Rough figures, taken from calculations and perturbed at random.

What does approximate r2SCAN+rVV10 give for the separation work of the CuAu(101)/B-terminated CuAl2-type W2B(001) interface? 2.71 J/m2.
Evaluating the ideal work of separation (W_sep) for PbF2(110) [Fm-3m] with a NiAl(110) [Pm-3m] overlayer (remark: this method failed a lab check: work of separation) with approximate r2SCAN+rVV10 gives about 1.5 J/m2.
What does approximate r2SCAN+rVV10 give for the ideal work of separation (W_sep) of CdTe(110) [F-43m] with a Ta2Ni(211) [I4/mcm] overlayer (remark: this method failed a lab check: work of separation)? 1.8 J/m2.
If approximate r2SCAN+rVV10 is used for Cmcm NiB(111) on I4/mmm La2BiO2(101), the resulting ideal work of separation (W_sep) is 1.92 J/m2.
Modelling P63/mmc Ti3Al(0001) on P-3m1 CaI2(0001) (remark: this method failed a lab check: work of separation) with approximate r2SCAN+rVV10, one finds that the ideal work of separation (W_sep) is 0.83 J/m2.
The approximate r2SCAN+rVV10 ideal work of separation (W_sep) for Im-3m Nb(100) on P4/mmm BaNb4O6(001) is 2.83 J/m2.
